ML-r2SCAN predicts that the (103) surface of Lu2MoO6 (I-42m) has an E_ad of H using r²SCAN of -0.24 eV. ML-r2SCAN predicts that Si0.78H0.1N0.06C0.06 glass (ρ = 2.258 g/cm³) (remark: a learned potential made the glass) has a total dielectric constant (electronic + ionic) of 15.8. ML-r2SCAN+rVV10 gives SnV2MoO10 (Pc) a bulk elastic modulus of 43.8 GPa. ML-r2SCAN+rVV10 with HSE06 band edges gives Li(i) in LiZn2ScS4 (R3m) (in the growth that favours it most) (remark: further charges may be stable) a formation energy (E_F = E_g/2) of -0.07 eV.